| Crystal | Space group | Theory | Surface energy σ [J m-2] |
|---|---|---|---|
| (103) orthorhombic Tl2SnOSe2 surface | Pnma | ML-r²SCAN+rVV10 | 0.31 |
| (40-1) monoclinic Ag2Ge3Br8 surface | C2/m | ML-r²SCAN+rVV10 | 0.18 |